- Sr2InCu2P2O8F5 (P-1): ML-r2SCAN and HSE06 static dielectric constant κ 9.6
- GeB2O4 (Pbcn): ML-r2SCANh static dielectric constant κ 10.1
- Ba2GeP2 (P21/c): ML-r²SCAN static dielectric constant κ 17.2
- SrZr3Ga4Sn2O15 (Cc): ML-r²SCAN static dielectric constant κ 22.1
- ThGe2F12 (C2/m): ML-r²SCAN static dielectric constant κ 6.8
- Ba2MnO3 (C2/c): ML-r2SCAN+U, with HSE06's ε∞ static dielectric constant κ 17.5
- ordered SnSe1.5S0.5 (Cm): ML-r2SCAN and r2SCAN+rVV10 static dielectric constant κ 15.1
- SrCaMgAs2 (P2): ML-r2SCAN and r2SCAN+rVV10 static dielectric constant κ 15.0
- TlScCr2O8 (Amm2): ML-r²SCAN static dielectric constant κ 12.4
- ScRhS3 (Pnma): ML-r²SCAN static dielectric constant κ 19.4
- Ca6DyBi3SbPd (P-1): ML-r²SCAN static dielectric constant κ 24.4
- lead orthogermanate (P42/mbc): ML-r2SCAN+rVV10 static dielectric constant κ 14.7
- TeV2O6 (C2/m): ML-r2SCAN+U and HSE06 static dielectric constant κ 24.8
- V10Zn5O24 (C2/m): ML-r2SCAN+U, with HSE06's ε∞ static dielectric constant κ 20.8
- LaCdS2O2 (P1): ML-r2SCAN and r2SCAN+rVV10 static dielectric constant κ 14.4
- BiLiMo2O8 (P1): ML-r²SCAN static dielectric constant κ 27.2
- Tl6SeCl4 (P4/mnc): ML-r2SCAN and r2SCAN+rVV10 static dielectric constant κ 21.6
- Bi2B4O9 (P21212): ML-r²SCAN static dielectric constant κ 13.3
- BaPrTm2Zn2B3O12 (Pnma): ML-r2SCAN+U and HSE06 static dielectric constant κ 14.4
- Li2V(SO4)F3 (P-1): ML-r2SCAN+U and HSE06 static dielectric constant κ 6.47
- Gd2NiPtO6 (P21/c): ML-r²SCAN static dielectric constant κ 16.8
- SrMg2MnSe4 (Cmcm): ML-r²SCAN static dielectric constant κ 17.9
- SrGdPuAg2O8 (I41/a): ML-r²SCAN static dielectric constant κ 19.2
- Cs2KTi3Sn5F25 (R3): ML-r²SCAN static dielectric constant κ 13.1